Output of a DFT surrogate:

| crystal | symmetry | method | remark | spin polarization ratio at the Fermi energy (absolute value) [%] |
|---|---|---|---|---|
| manganese cobalt antimonide (Mn9Co10Sb8) | R3 | ML-DFT (r2SCAN) | - | 59.5 |
| dysprosium bismuth nickel oxide (DyBiNi2O7) | Imma | ML-r2SCAN+U | 4f moments left out | 96.9 |